Estimated by a model fitted to DFT

Compound & Space group & System & Method & Result \\
\hline
4H-SiC & - & Be substituting for C with the Cl_Si substitutional defect as its nearest neighbour & surrogate HSE06 & E_B (neutral) 5.16 eV \\
wurtzite GaN & P63mc & complex of a single S atom replacing N and an empty N lattice site at nearest-neighbour separation & estimated HSE06 & complex binding energy for total charge +2 -0.25 eV \\
monoclinic Ga2O3 & - & complex of a Fe_Ga substitution and an extra, interstitial Cr atom & ML-HSE06 & binding energy (positive if they attract) (Fe_Ga(0) + Cr_i(+2) → Fe_Ga–Cr_i(+2)) 0.11 eV \\
alpha-Al2O3 & R-3c & interstitial Cr atom next to Ge at a site normally held by Al & ML-HSE06 & pair binding energy (Ge_Al(+1) + Cr_i(0) → Ge_Al–Cr_i(+1)) 0.71 eV \\